A fitted model's guesses (not simulated directly)

ML-DFT (r2SCAN) gives Y5Ni2Si [I4/mcm] a plasmonic quality factor −ε_1/ε_2 at 633 nm of 0.2.

ML-DFT (r2SCAN) gives AgAu2Al3 [C2/m] a plasmonic quality factor −ε_1/ε_2 at 633 nm of 0.5.

ML-DFT (r2SCAN) predicts that YCuIn4 [Cmcm] has a plasmonic quality factor −ε_1/ε_2 at 633 nm of 0.4.

ML-DFT (r2SCAN) gives La8O5V3 [R-3m] a plasmonic quality factor −ε_1/ε_2 at 633 nm of 0.2.

ML-r2SCAN+rVV10 predicts that Ba6V2Pt [Fmmm] has a plasmonic quality factor −ε_1/ε_2 at 633 nm of 0.2.

ML-DFT (r2SCAN) predicts that CaHf3Zn12Rh [Imm2] has a plasmonic quality factor −ε_1/ε_2 at 633 nm of 0.3.

ML-r2SCAN+rVV10 gives Mg2LaRu [Amm2] a plasmonic quality factor −ε_1/ε_2 at 633 nm of 0.1.

ML-DFT (r2SCAN) predicts that Np4SiC2S [P-6m2] has a plasmonic quality factor −ε_1/ε_2 at 633 nm of 0.0.

ML-DFT (r2SCAN) gives Pr5MgZn2 [I4/mmm] a plasmonic quality factor −ε_1/ε_2 at 633 nm of 0.3.

ML-DFT (r2SCAN) predicts that ErCa3 [Pnma] has a plasmonic quality factor −ε_1/ε_2 at 633 nm of 1.0.

ML-DFT (r2SCAN) predicts that In3RhMg2 [Cmmm] has a plasmonic quality factor −ε_1/ε_2 at 633 nm of 0.3.

ML-DFT (r2SCAN) gives Li2DyEr3InSiPd [P3m1] a plasmonic quality factor −ε_1/ε_2 at 633 nm of 0.1.

ML-DFT (r2SCAN) gives Ta4LaAl3 [P4/mmm] a plasmonic quality factor −ε_1/ε_2 at 633 nm of 0.1.

ML-DFT (r2SCAN) predicts that Y5Mn5Ag2 [C2/m] has a plasmonic quality factor −ε_1/ε_2 at 633 nm of 0.2.

ML-r2SCAN+rVV10 predicts that MgTh3Y2Se6 [C2/m] has a plasmonic quality factor −ε_1/ε_2 at 633 nm of 0.8.

ML-DFT (r2SCAN) gives Cu2Ni2Sb5 [C2/m] a plasmonic quality factor −ε_1/ε_2 at 633 nm of 0.5.

ML-DFT (r2SCAN) gives LaCuAl [P-6m2] a plasmonic quality factor −ε_1/ε_2 at 633 nm of 0.3.

ML-DFT (r2SCAN) gives La5PdNi2 [I4/mcm] a plasmonic quality factor −ε_1/ε_2 at 633 nm of 0.5.

ML-DFT (r2SCAN) gives Sc2Mg3Ga [P-3m1] a plasmonic quality factor −ε_1/ε_2 at 633 nm of 0.2.

ML-DFT (r2SCAN) gives Y2ZnGe2 [Cmmm] a plasmonic quality factor −ε_1/ε_2 at 633 nm of 0.0.

ML-DFT (r2SCAN) gives SrMg3Al2 [C2/m] a plasmonic quality factor −ε_1/ε_2 at 633 nm of 0.3.

ML-DFT (r2SCAN) predicts that MgTa5Mo6 [Immm] has a plasmonic quality factor −ε_1/ε_2 at 633 nm of 0.2.

ML-DFT (r2SCAN) gives Mg4PtLa2 [R-3m] a plasmonic quality factor −ε_1/ε_2 at 633 nm of 0.5.

ML-DFT (r2SCAN) predicts that Mg5Pd6 [Cmmm] has a plasmonic quality factor −ε_1/ε_2 at 633 nm of 0.8.

ML-DFT (r2SCAN) predicts that Ba2Zn3Ge [Fmmm] has a plasmonic quality factor −ε_1/ε_2 at 633 nm of 0.5.

ML-DFT (r2SCAN) predicts that GdPd7Ga2 [I4/mmm] has a plasmonic quality factor −ε_1/ε_2 at 633 nm of 0.0.

ML-DFT (r2SCAN) predicts that Y4GaSi4 [I4/mmm] has a plasmonic quality factor −ε_1/ε_2 at 633 nm of 0.0.

ML-DFT (r2SCAN) gives Ba6Ni3AgGe2Pd3 [P4/mmm] a plasmonic quality factor −ε_1/ε_2 at 633 nm of 0.1.

ML-DFT (r2SCAN) predicts that Sr4Cu2Bi3 [C2/m] has a plasmonic quality factor −ε_1/ε_2 at 633 nm of 0.0.

ML-DFT (r2SCAN) gives InSn6Sb6Ir2Pd21 [P31m] a plasmonic quality factor −ε_1/ε_2 at 633 nm of 0.3.

ML-DFT (r2SCAN) predicts that In2PtBi [P4/mmm] has a plasmonic quality factor −ε_1/ε_2 at 633 nm of 0.7.

ML-r2SCAN+rVV10 predicts that Ba2ScRu [R3m] has a plasmonic quality factor −ε_1/ε_2 at 633 nm of 0.0.